{"compound": "CrPd2Au6", "space_group": "C2/m", "method": "ML-DFT (r2SCAN)", "estimated E_g [eV]": 0.0}